Output of a DFT surrogate for possibly hypothetical materials (not first-principles results):

We ran ML-r2SCAN on amorphous Ca65Sc12Zr15Zn8 (remark: a learned potential made the glass; the modulus is about 15% above a fully relaxed glass's) and found that its Young's modulus is 22.1 GPa. We ran ML-HSE06 on Sc3AsN2 (No. 139) and found that its predicted band gap is 0.00 eV. We ran ML-r2SCAN with HSE06 band edges on TaGe2 on a 3C-SiC(110) substrate (remark: this method failed a lab check) and found that its electron barrier is 0.56 eV. When amorphous SiO2/HfO2 with a mixed-oxide dipole layer (50% Dy, 50% Ra) is calculated with ML-r2SCAN (remark: a learned potential made the glass; this method failed a lab check; the HfO2 is largely crystalline), the threshold shift is -0.767 V. When a neutral nickel vacancy defect in Sr8BeCu4NiRh2 (No. 166) (Ni-rich) is calculated with ML-r2SCAN, the defect formation energy is 0.27 eV. We ran ML-r2SCAN on Tl2TiO3 (No. 4) and found that its energy of formation is -2.03 eV/atom. When a nickel substitutional on magnesium in calcium magnesium nitride (No. 164) is calculated with ML-r2SCAN with HSE06 band edges (remark: further charges may be stable), the transition level above valence band (+1/0) is 0.87 eV. When I4/mmm K2HgO2(110) on Pbcn BiVSe4(010) is calculated with ML-r2SCAN+rVV10 with HSE06 band edges, the valence offset (film less substrate) is -0.55 eV. We ran ML-r2SCAN on Si-La-Al-O glass (cation ratio Si:La:Al = 67:24:9) (remark: a learned potential made the glass) and found that its formation energy is -3.14 eV/atom. When crystalline Ta3NbN4 in contact with HfO2 is calculated with ML-r2SCAN (remark: a learned potential made the glass; this method failed a lab check), the effective work function is 4.62 eV. When magnesium antimonate (No. 136) is calculated with ML-G0W0 with spin-orbit coupling, the predicted band gap is 3.98 eV. When Li on Sr's site in SrHg2O2Cl2 (P21/c) is calculated with ML-HSE06 (remark: further charges may be stable), the transition level above valence band (0/-1) is 0.62 eV. When Pt12Zn3Ga (No. 123) is calculated with ML-r2SCAN, the energy of formation is -0.39 eV/atom. When phase III KNO3(11-20)/tetragonal SnF4(001), fit 2 is calculated with ML-r2SCAN+rVV10 (remark: this method failed a lab check), the work of separation is 0.26 J/m². We ran ML-r2SCAN with HSE06 band edges on a chromium substitutional on silicon in Ag2BeSiSe4 (No. 121) (remark: further charges may be stable) and found that its transition level above valence band (0/-1) is 0.93 eV. We ran ML-r2SCAN+rVV10 on Pb(111) on LiNbO3(11−20) (lithium niobate structure) (remark: this method failed a lab check) and found that its work of separation is 0.36 J/m².